The numbers that follow are not calculations or measurements: all are machine-learned estimates of what the specified method would give. Some random noise has been added.

For a system consisting of one H atom in an interstitial position at the boundary between Si(111) and a film of PdCoO2 (delafossite) (remark: an idealized interface), the surrogate r2SCAN segregation energy (dopant energy at the best interface site minus that inside the semiconductor) is -1.3 eV.
The predicted bulk-to-interface segregation energy for the As_Si substitutional defect placed at the amorphous Ta0.8Zr0.2O2.4-on-SiGe3(001) interface (remark: an idealized interface; a learned potential made the glass), using surrogate r2SCAN, is -0.4 eV.
In the surrogate r2SCAN description of an interface between Pt2Ge and Ge(001) containing interstitial Zn (remark: an idealized interface), the segregation energy (final minus initial energy as the dopant leaves the semiconductor interior for the best interface site) is -2.4 eV.
The bulk-to-interface transfer energy (dopant energy at the best interface site minus that in the semiconductor) that surrogate r2SCAN assigns to an interface between Co (hcp) and Si(001) containing Ga substituting for Si (remark: an idealized interface) is about -1.5 eV.
